Machine-learning estimates, not calculations

At the ML-estimated DFT-HSE06 level, As on O's site next to a vacancy of O in cubic Y2O3 (Ia-3) shows a binding energy for E$_F$ = E$_v$ + E$_g$/2 (energy released on pairing) of 1.78 eV.
According to ML-DFT-HSE06, Na on Zr's site next to interstitial Cu in HfZrO4 (Pc) (an ordered alloy) has a binding energy for Fermi level at the host's own trapped hole's level (energy released on pairing) of 0.32 eV.
According to ML-predicted DFT-HSE06, the beryllium–zirconium complex ($\mathrm{Be_{Ti}}$–$\mathrm{Zr_{Ti}}$) in rutile (titanium dioxide) has a binding energy for neutral pair from neutral constituents (energy released on pairing) of 0.14 eV.
At the ML-DFT-HSE06 level, the tantalum–copper complex ($\mathrm{Ta_{B}}$–$\mathrm{Cu_{i}}$) in h-boron nitride shows a binding energy for neutral pair from neutral constituents (energy released on pairing) of 2.45 eV.
According to ML-predicted DFT-HSE06, the lithium–lutetium complex ($\mathrm{Li_{Hf}}$–$\mathrm{Lu_{Hf}}$) in monoclinic hafnium oxide has a binding energy for neutral pair from neutral constituents (energy released on pairing) of 1.09 eV.
According to ML-estimated DFT-HSE06, the palladium–sulfur complex ($\mathrm{Pd_{Si}}$–$\mathrm{S_{Si}}$) in diamond cubic silicon has a binding energy for $\mathrm{Pd_{Si}}^{-1}$ + $\mathrm{S_{Si}}^{+1}$ ⇌ ($\mathrm{Pd_{Si}}$–$\mathrm{S_{Si}}$)$^{0}$ (energy released on pairing) of 1.72 eV.
At the estimated DFT-HSE06 level, the hafnium–lithium complex ($\mathrm{Hf_{Si}}$–$\mathrm{Li_{Si}}$) in alpha-quartz silica shows a binding energy for p-type limit, E$_F$ = E$_v$ (energy released on pairing) of 1.67 eV.
At the estimated DFT-HSE06 level, a vacancy of Ge next to interstitial Be in α-quartz GeO2 (P3121) shows a binding energy for n-type limit, E$_F$ = E$_c$ (energy released on pairing) of 3.39 eV.
According to ML-predicted DFT-HSE06, B on C's site next to interstitial Mn in C (Fd-3m) has a binding energy for $\mathrm{B_{C}}^{-1}$ + $\mathrm{Mn_{i}}^{+2}$ ⇌ ($\mathrm{B_{C}}$–$\mathrm{Mn_{i}}$)$^{+1}$ (energy released on pairing) of 2.88 eV.
At the surrogate DFT-HSE06 level, the arsenic–calcium complex ($\mathrm{As_{Si}}$–$\mathrm{Ca_{C}}$) in 4H-silicon carbide shows a binding energy for p-type limit, E$_F$ = E$_v$ (energy released on pairing) of -0.39 eV.
According to ML-predicted DFT-HSE06, C on Ga's site next to W on Ga's site in wurtzite GaN (P63mc) has a binding energy for E$_F$ = E$_v$ + E$_g$/2 (energy released on pairing) of 0.16 eV.
According to ML-predicted DFT-HSE06, the gold–bismuth complex ($\mathrm{Au_{Ge}}$–$\mathrm{Bi_{Ge}}$) in diamond-cubic germanium has a binding energy for $\mathrm{Au_{Ge}}^{-2}$ + $\mathrm{Bi_{Ge}}^{+1}$ ⇌ ($\mathrm{Au_{Ge}}$–$\mathrm{Bi_{Ge}}$)$^{-1}$ (energy released on pairing) of 0.83 eV.